Estimated by a model fitted to DFT

| Formula | Method | Remark | Work of separation (WoS) [J/m²] |
|---|---|---|---|
| film of AuZn(111) (Pm-3m) on AlSb(111)A (F-43m) | ML-estimated r2SCAN+rVV10 | this method failed a lab check: work of separation | 1.66 |
| film of YB4(001) (P4/mbm) on FeCo(110) (Pm-3m) | ML-estimated r2SCAN+rVV10 | - | 3.42 |
| film of Ti5Te4(100) (I4/m) on ScGe(111) (Cmcm) | ML-estimated r2SCAN+rVV10 | - | 0.8 |
| film of HoTe(100) (Fm-3m) on Ba2SnO4(001) (I4/mmm) | ML-estimated r2SCAN+rVV10 | this method failed a lab check: work of separation | 1.09 |